{"formula": "RbCrH2Cl8", "sg": "P-1", "xc": "ML-DFT-HSE06", "predicted band gap [eV]": 2.34}
{"formula": "LiBi(SO4)2", "sg": "#82", "xc": "ML-DFT-HSE06", "predicted band gap [eV]": 5.47}
{"formula": "PbCr2TeO8", "sg": "#38", "xc": "ML-DFT-HSE06", "predicted band gap [eV]": 2.40}
{"formula": "TeS3", "sg": "P3121", "xc": "ML-HSE06 with spin-orbit coupling", "predicted band gap [eV]": 1.91}
{"formula": "SrLa2Te4", "sg": "#63", "xc": "ML-DFT-HSE06", "predicted band gap [eV]": 1.33}
{"formula": "NaBBr4", "sg": "#82", "xc": "ML-DFT-HSE06", "predicted band gap [eV]": 5.82}
{"formula": "Mg3BeTe4", "sg": "#215", "xc": "ML-GW (G₀W₀@r²SCAN)", "predicted band gap [eV]": 3.92}
{"formula": "NiPd3Te4Se4", "sg": "P3m1", "xc": "ML-DFT-HSE06", "predicted band gap [eV]": 0.00}